Values estimated by a neural network for known or invented materials.

When Sr6In2C (space group Fm-3m) is calculated with ML-DFT-r2SCAN, the visible light transmittance of a 10 nm film is 40.1 %.
When NH4Cd4(NH3)(PO4)3 (space group P-1) is calculated with ML-DFT-r2SCAN, the dE_g/dP is 59 meV/GPa.
We ran ML-r2SCAN+U on Sr7CaMnTi7O24 (space group R3m) and found that its c-axis hole mass mh,c is 2.11 m_e.
When Ba4Ga4Ge4RuAu2 (space group P4/nmm) is calculated with ML-DFT-r2SCAN, the L* is 76.7.
When R-3c Ga2O3(01-12) on P63/mmc MoTe2(0001) is calculated with ML-r2SCAN+rVV10 with HSE06 band edges, the CBO (Ga2O3 relative to MoTe2) is 0.80 eV.
We ran ML-DFT-r2SCAN on LaZnCoGe2 (space group P-6m2) and found that its interband contribution to ε2 at 1.25 eV is 25.0.
When Pr(SO4)F (space group P2_1/c) is calculated with ML-DFT-r2SCAN, the phonon band centre is 451 1/cm.
When Zr4W2C3P3 (space group C2/c) is calculated with ML-DFT-r2SCAN, the N(EF) is 0.256 per eV per atom.
When Pnma Ca2Ge(100) on P42/mnm GeO2(100) is calculated with ML-r2SCAN+rVV10 with HSE06 band edges, the CBO (Ca2Ge relative to GeO2) is 0.87 eV.
When the InP0.6875As0.3125/AlAs interface on GaAs(001) is calculated with ML-HSE06+SOC, the estimated energy gap of InAs0.3125P0.6875 is 1.04 eV.
We ran ML-r2SCAN+rVV10 on P-3m1 Ta2C(10-10) on R3m CsGeI3(11-20) and found that its interfacial dipole is -0.98 eV.
When Sb2Te2S (space group R3m) is calculated with ML-r2SCAN+rVV10 and r2SCAN, the stabilisation energy of the electron polaron is 7 meV.
We ran ML-DFT-r2SCAN on Nb5WZn4 (space group P4/mmm) and found that its heat of formation with spin-orbit effects included is -0.06 eV/atom.
When Na2SrBeI6 (space group Cmc2_1) is calculated with ML-DFT-r2SCAN, the magnetic moment per atom is 0.000 μB per atom.
When Cu at the Y position (Cu_{Y}) in KBaYSi2O7 (space group P2_1/c) is calculated with ML-DFT-HSE06 (remark: further charges may be stable), the donor ionization energy (0/+1) is 6.07 eV.
We ran ML-r2SCAN+rVV10 on AcLiTeS (space group Pc) and found that its estimated smallest direct gap including spin–orbit coupling (SOC) is 2.01 eV.